- cubic NdMg2 (110)/cubic RbCl (100) Schottky contact: ML-r2SCAN+rVV10 with HSE06 band edges (remark: this method failed a lab check; 4f levels left out) Schottky barrier Φ_n 0.94 eV
- Ni(001) on Si2N2O(110) (sinoite structure): ML-r2SCAN+rVV10 with HSE06 band edges Schottky barrier Φ_n 4.16 eV
- non-crystalline Ga7Ge24Te69 (at.%): ML-r2SCAN+D3 (remark: a learned potential made the glass) energy of formation 0.01 eV per atom
- AlAg3F8 [P1, triclinic]: ML-DFT-HSE06 predicted VBM–CBM gap 1.07 eV
- non-crystalline TeO2-SnO2-TiO2 (molar ratio 62:28:10): ML-r2SCAN with HSE06's shift (remark: a learned potential made the glass; this method failed a lab check) predicted Tauc bandgap E_g 3.55 eV
- non-crystalline Ge34Sb14Se25S27 (at.%): ML-r2SCAN+D3 (remark: a learned potential made the glass) energy of formation -0.14 eV per atom
- monoclinic ZnV2O6 (10-1)/trigonal HfSe2 (0001) interface: ML-r2SCAN+rVV10 (remark: this method failed a lab check) ideal work of separation (W_sep) 0.22 J/m2
- RbB3O5 [P212121, orthorhombic]: ML-DFT-r2SCAN r2SCAN electronic dielectric constant 2.35
- Pt2Te3 on InGaP2(110): ML-r2SCAN with HSE06 band edges (remark: this method failed a lab check) Schottky barrier Φ_n 1.08 eV
- GaPt3Ni [Cmcm, orthorhombic]: ML-r2SCAN, quasi-harmonic to first order r2SCAN-calculated average linear thermal expansivity at T = 300 K 11.1 ppm/°C
- InFeF6 [R-3, rhombohedral]: ML-r2SCAN+U and HSE06 low-frequency dielectric constant 6.7
- B24H26Cd2N4O10 (10-1) surface [P-1, triclinic]: ML-r2SCAN+rVV10 surface energy γ 0.18 J/m2